Surrogate-model predictions

I4/mcm KInTe2(100) on P63/m Si3N4(10-10) | estimated r2SCAN+rVV10 | work of interfacial separation: 0.73 J/m²
SrSi6N8(010) (Imm2) on TeO3(01-12) (R-3c) | estimated r2SCAN+rVV10 | work of interfacial separation: 3.91 J/m²
Pm-3m Ba3SnO(110) on Fm-3m ScB12(110) | estimated r2SCAN+rVV10 | work of interfacial separation: 1.88 J/m²
RbLuSe2(0001) (R-3m) on AgGaSe2(101) (I-42d) | estimated r2SCAN+rVV10 | work of interfacial separation: 0.32 J/m²
LaS(100) (Fm-3m) on BaPbO3(100) (Imma) | estimated r2SCAN+rVV10 (remark: this method failed a lab check: work of separation) | work of interfacial separation: 3.88 J/m²
ScPt(110) (Pm-3m) on SrTiO3(110) (Pm-3m) | estimated r2SCAN+rVV10 (remark: this method failed a lab check: work of separation) | work of interfacial separation: 1.78 J/m²
BeF2(10-11) (P3_121) on PbTe(110) (Fm-3m) | estimated r2SCAN+rVV10 | work of interfacial separation: 0.57 J/m²
ScSi(010) (Cmcm) on Pt2Si(100) (I4/mmm) | estimated r2SCAN+rVV10 | work of interfacial separation: 3.19 J/m²
ScTe(10-13) (P6_3/mmc) on NiAl(111) (Pm-3m) | estimated r2SCAN+rVV10 | work of interfacial separation: 2.74 J/m²
ScTe(10-10) (P6_3/mmc) on CaMg2Bi2(0001) (P-3m1) | estimated r2SCAN+rVV10 (remark: this method failed a lab check: work of separation) | work of interfacial separation: 0.4 J/m²
LaMg2(111) (Fd-3m) on LaSeF(10-12) (P6_3/mmc) | estimated r2SCAN+rVV10 (remark: this method failed a lab check: work of separation) | work of interfacial separation: 1.37 J/m²
Fm-3m Al(100) on F-43m SiGe(110) | estimated r2SCAN+rVV10 (remark: this method failed a lab check: work of separation) | work of interfacial separation: 1.99 J/m²
Mg(0001) (P6_3/mmc) on CuAlSe2(101) (I-42d) | estimated r2SCAN+rVV10 (remark: this method failed a lab check: work of separation) | work of interfacial separation: 0.78 J/m²
MoTe2(001) (P2_1/m) on Rh(110) (Fm-3m) | estimated r2SCAN+rVV10 | work of interfacial separation: 1.81 J/m²
Rh2P(111) (Fm-3m) on BaI2(001) (Pnma) | estimated r2SCAN+rVV10 (remark: this method failed a lab check: work of separation) | work of interfacial separation: 0.72 J/m²
P4/mmm NbRu(101) on Pm-3m TiRu(111) | estimated r2SCAN+rVV10 | work of interfacial separation: 4.58 J/m²
TbZn(111) (Pm-3m) on BaZrO3(100) (Pm-3m) | estimated r2SCAN+rVV10 (remark: this method failed a lab check: work of separation) | work of interfacial separation: 1.96 J/m²
Nb5N6(0001) (P6_3/mcm) on BN(0001) (P6_3/mmc) | estimated r2SCAN+rVV10 (remark: this method failed a lab check: work of separation) | work of interfacial separation: 0.97 J/m²
F-43m SiC(110) on Ia-3 Gd2O3(110) | estimated r2SCAN+rVV10 | work of interfacial separation: 1.84 J/m²
ThRh3(111) (Pm-3m) on Nb3Pt(110) (Pm-3n) | estimated r2SCAN+rVV10 | work of interfacial separation: 4.46 J/m²
Fm-3m ScB12(100) on Pm-3m YZn(100) | estimated r2SCAN+rVV10 | work of interfacial separation: 3.95 J/m²
ZrGeTe4(010) (Cmc2_1) on Ca3SnO(110) (Pm-3m) | estimated r2SCAN+rVV10 | work of interfacial separation: 0.93 J/m²
R-3m KLaS2(10-11) on Fm-3m KF(100) | estimated r2SCAN+rVV10 | work of interfacial separation: 0.31 J/m²
InGaAs2(100) (P-4m2) [zincblende (110)] on AlInN2(100) (Pmc2_1) [wurtzite (11-20)] | estimated r2SCAN+rVV10 | work of interfacial separation: 1.28 J/m²
Fm-3m Rh(110) on I-42d CdSnP2(110) | estimated r2SCAN+rVV10 (remark: this method failed a lab check: work of separation) | work of interfacial separation: 3.58 J/m²
P63/mmc Zr(10-10) on I4/mcm Fe2B(211) | estimated r2SCAN+rVV10 | work of interfacial separation: 4.15 J/m²
AgAlO2(10-10) (P6_3/mmc) on ZnGa2Te4(100) (I-4) | estimated r2SCAN+rVV10 | work of interfacial separation: 0.54 J/m²
P63/mmc AuSn(10-10) on P63/mmc TaS2(0001) | estimated r2SCAN+rVV10 | work of interfacial separation: 0.9 J/m²
RuSb2(010) (Pnnm) on KLuS2(10-11) (R-3m) | estimated r2SCAN+rVV10 | work of interfacial separation: 0.52 J/m²
Pd7Se2(001) (P2_1/c) on Ba3TiS5(001) (I4/mcm) | estimated r2SCAN+rVV10 (remark: this method failed a lab check: work of separation) | work of interfacial separation: 1.24 J/m²
Pbcn W2C(101) on Pm-3n Mo3Ge(111) | estimated r2SCAN+rVV10 | work of interfacial separation: 5.19 J/m²
RuO2(110) (P4_2/mnm) on Fe(100) (Im-3m) | estimated r2SCAN+rVV10 | work of interfacial separation: 3.18 J/m²